Compound, Space group, Functional, Elastic constant C33 [GPa]
Ag5MoF4, I4/m, ML-r2SCAN, 125
CaScAu2, "P4/mmm, tetragonal", ML-r2SCAN, 114